Machine-learning estimates for real and hypothetical materials (not first-principles results).

[ML-r2SCAN+U] RaUO₄ in Pbcm, no. 57: effective mass of electrons = 24 m₀
[ML-r2SCAN] KNbP2S6 in P-31c: effective mass of electrons = 3 m₀
[ML-r2SCAN] BaAuSF in Cmme, no. 67: effective mass of electrons = 0.5 m₀
[ML-r2SCAN] In2Hf2O5S2 in I4/mmm: effective mass of electrons = 0.3 m₀
[ML-r2SCAN+rVV10] Mn₂ZrS₄ in P4₁22, no. 91: effective mass of electrons = 0.5 m₀
[ML-r2SCAN+rVV10] Cu2(C6HO4Cl2)2(C6H2O4Cl2)·6H2O in P-1: effective mass of electrons = 9 m₀
[ML-r2SCAN] Ag₂InF₅ in Cmcm, no. 63: effective mass of electrons = 0.5 m₀
[ML-r2SCAN+rVV10] LiNiSbO₄ in Pmc2₁, no. 26: effective mass of electrons = 0.4 m₀
[ML-r2SCAN+rVV10] Mg₃SbN in P2₁/m, no. 11: effective mass of electrons = 0.3 m₀
[ML-r2SCAN+rVV10] Bi₂InSe₄I in Cmcm, no. 63: effective mass of electrons = 0.26 m₀
[ML-r2SCAN] Al2GeSiAs2O12 in Cmm2: effective mass of electrons = 0.4 m₀
[ML-r2SCAN+rVV10] CaGa₂Te₄ in Cccm, no. 66: effective mass of electrons = 0.24 m₀
[ML-r2SCAN+rVV10] Mg2Bi3Sb4P3W4S16 in P3: effective mass of electrons = 0.5 m₀
[ML-r2SCAN+rVV10] inverse perovskite Sr₃GeO in Pnma, no. 62: effective mass of electrons = 0.24 m₀
[ML-r2SCAN+rVV10] Ga3BO6 in P-1: effective mass of electrons = 0.4 m₀
[ML-r2SCAN+rVV10] Ag2CuBr3 in P3m1: effective mass of electrons = 0.25 m₀
[ML-r2SCAN+rVV10] K2SnCl4F2 in C2/m: effective mass of electrons = 0.8 m₀
[ML-r2SCAN+rVV10] Ti₂O₃(SO₄) in I4/mcm, no. 140: effective mass of electrons = 1.6 m₀
[ML-r2SCAN] SrTi(VO₄)₂ in C2/m, no. 12: effective mass of electrons = 1.4 m₀
[ML-r2SCAN] TlReF₆ in C2/m, no. 12: effective mass of electrons = 18 m₀
[ML-r2SCAN+U] SrFe₂Sb₂O₈ in P2₁/c, no. 14: effective mass of electrons = 0.5 m₀
[ML-r2SCAN+rVV10] Cs₂Ca₃Cl₈ in C2/m, no. 12: effective mass of electrons = 0.5 m₀
[ML-r2SCAN+rVV10] Ag3SI in R3: effective mass of electrons = 0.21 m₀
[ML-HSE06 with spin-orbit coupling where it matters, over all directions] NaAmP₂S₆ in P1̄, no. 2, carriers: electrons: effective mass of electrons = 7 m₀
[ML-r2SCAN+rVV10] C₂₄H₃₀Ho₂O₁₈P₆ in P1̄, no. 2: effective mass of electrons = 4 m₀
[ML-r2SCAN] Ba₂CaO₂Cl₂ in I4/mmm, no. 139: effective mass of electrons = 0.6 m₀
[ML-r2SCAN+rVV10] RbS₃ in P2₁/c, no. 14: effective mass of electrons = 1.6 m₀
[ML-r2SCAN] BaGaAlO₄ in P6₃, no. 173: effective mass of electrons = 0.4 m₀
[ML-r2SCAN] GdAlTiO₅ in P1̄, no. 2: effective mass of electrons = 4 m₀
[ML-r2SCAN+rVV10] K₂Be₂AsP in Cmcm, no. 63: effective mass of electrons = 0.6 m₀
[ML-r2SCAN+rVV10] C₁₂H₆Br₄ in C2/c, no. 15: effective mass of electrons = 3 m₀
[ML-r2SCAN+rVV10] C₉H₇AgBF₄N₇ in P2₁/m, no. 11: effective mass of electrons = 4 m₀